Estimates, from a fitted model

Table. ML-estimated energy gap [electronvolts].
Sb0.61Bi0.39TeBr (Pnma) is 0.98
HMn1.61Sn0.39O4 is 1.47
ErTmS3 is 2.45
Ca8Sc2Ta4O21 is 4.82
ErGa2.85Ce0.15S6 is 2.45
SmH2NO5 is 4.60
TaAgS2O7 is 3.62
Ag1.72Ba6Sn5.28S16 is 1.95